Machine-learning estimates, not calculations

When a gallium–germanium defect pair (Ga_O–Ge_Ti) in anatase (TiO2) is calculated with estimated HSE (remark: shallow levels aren't counted), the E(3+/0) - E_VBM is 2.86 eV. We ran ML-estimated HSE on a fluorine–sodium defect pair (F_i–Na_i) in α-quartz GeO2 (remark: shallow levels aren't counted) and found that its E(+/0) - E_VBM is 0.98 eV.